Estimates for ideal, clean interfaces

According to estimated r2SCAN+rVV10, an YPd3(111)/Mo3Si(111) stack has a W_sep of 3.32 J m⁻².